# A fitted model's guesses for real and hypothetical materials

compound  space group  functional  surface energy [J/m2]
monoclinic La6Sb3As2Te(50-1) surface  C2/m  ML-r2SCAN+rVV10  0.75